Estimated by a model fitted to DFT

[ML-estimated HSE06] ferroelectric orthorhombic HfO2, La replacing Hf complexed with interstitial Li (remark: shallow levels aren't counted): E(2-/3-) - E_VBM = 6.03 eV